Surrogate-model predictions

ML-estimated r2SCAN+rVV10 run on LiNbO₃ (112̄0) covered by Ti (0001) (remark: this method failed a lab check: a work of adhesion's change between two substrates) finished: work of separation = 3.55 J/m²
ML-estimated r2SCAN+rVV10 run on P-62m TaN(10-10) on P63/mcm Ti5Si3(10-10) finished: work of separation = 4.5 J/m²
ML-estimated r2SCAN+rVV10 run on R-3m Ti5Al2C3(0001) on F-43m GaN(111)A (remark: this method failed a lab check: work of separation) finished: work of separation = 5.1 J/m²
ML-estimated r2SCAN+rVV10 run on AlB₂ (0001) [P6/mmm] on top of ScAlO₃ (001) [Pnma] (remark: this method failed a lab check: work of separation) finished: work of separation = 1.64 J/m²
ML-estimated r2SCAN+rVV10 run on FeSi (110) [P2₁3] on top of RbCaF₃ (110) [Pm3̄m] finished: work of separation = 0.85 J/m²
ML-estimated r2SCAN+rVV10 run on InAs (110) [F4̄3m] on top of CsAuCl₃ (112) [I4/mmm] finished: work of separation = 0.58 J/m²
ML-estimated r2SCAN+rVV10 run on Ni₂Ge (001) [Pnma] on top of Cu (100) [Fm3̄m] finished: work of separation = 3.7 J/m²
ML-estimated r2SCAN+rVV10 run on NiAl (110) [Pm3̄m] on top of CoO (100) [Fm3̄m] (remark: this method failed a lab check: work of separation) finished: work of separation = 1.41 J/m²
ML-estimated r2SCAN+rVV10 run on LaAlO₃ (101̄4) [R3̄c] on top of TlI (010) [Cmcm] finished: work of separation = 0.49 J/m²
ML-estimated r2SCAN+rVV10 run on P63/mmc SrCuAs(0001) on Fm-3m SrF2(111) finished: work of separation = 0.54 J/m²
ML-estimated r2SCAN+rVV10 run on K-ended KMgF₃ (001) covered by Ag (111) (remark: this method failed a lab check: a work of adhesion's change between two substrates) finished: work of separation = 0.28 J/m²
ML-estimated r2SCAN+rVV10 run on P-3m1 NiTe2(0001) on P6/mmm LaCu2(0001) finished: work of separation = 1.76 J/m²
ML-estimated r2SCAN+rVV10 run on R-3m CuRhO2(10-14) on R-3m AgScO2(01-12) finished: work of separation = 2.33 J/m²
ML-estimated r2SCAN+rVV10 run on Fm-3m Rh(110) on C2/c Ta2O5(110) (remark: this method failed a lab check: work of separation) finished: work of separation = 1.57 J/m²
ML-estimated r2SCAN+rVV10 run on ThCl₄ (101) [I4₁/amd] on top of PbTiO₃ (100) [P4mm] finished: work of separation = 0.33 J/m²
ML-estimated r2SCAN+rVV10 run on Cu₃TaTe₄ (110) [P4̄3m] on top of GaSb (110) [F4̄3m] finished: work of separation = 0.61 J/m²